These calculated values have been blurred a little, so none is exact.

For the F_O–N_O pair in monoclinic ZrO2 (P2_1/c) (remark: F_O–N_O(+5) may not be converged), we find the approximate r²SCAN pair binding energy (energy released on pairing) for F_O^+ + N_O^4+ ⇌ (F_O–N_O)^5+ to be about -0.51 eV.
Here the pair binding energy (energy released on pairing) for E_F at the CBM for the F_O–Y_Hf pair in HfSiO4 (I4_1/amd) (remark: the host may rearrange around F_O–Y_Hf(-2); the host may rearrange around F_O(-1)) is given by approximate HSE as about -0.42 eV.
Note that the approximate HSE pair binding energy (energy released on pairing) for E_F at midgap for the Hf_Al–V_La pair in rhombohedral perovskite AlLaO3 is about 0.99 eV.
At the approximate HSE level, the pair binding energy (energy released on pairing) for Fermi level at the host's own trapped hole's level for the La_Ca–F_i pair in CaF2 (Fm-3m) (remark: the host may rearrange around F_i(+1)) is 0.05 eV.
The short answer is that the approximate PBE0 pair binding energy (energy released on pairing) for N_O^4+ + Sn_In^+ ⇌ (N_O–Sn_In)^5+ for the N_O–Sn_In pair in ZnGaInO4 (P2/m, an ordered alloy) (remark: N_O–Sn_In(+5) may not be converged; N_O(+4) may not be converged) is -1.5 eV.
Method: approximate HSE; property: pair binding energy (energy released on pairing) for Y_Zr^0 + H_i^+ ⇌ (Y_Zr–H_i)^+; structure: the Y_Zr–H_i pair in monoclinic ZrO2; value: about 0.5 eV.
Modelling the Cl_O–V_O pair in α-Al2O3 with approximate r²SCAN, one finds that the pair binding energy (energy released on pairing) for Cl_O^+ + V_O^2+ ⇌ (Cl_O–V_O)^3+ is about -0.27 eV.
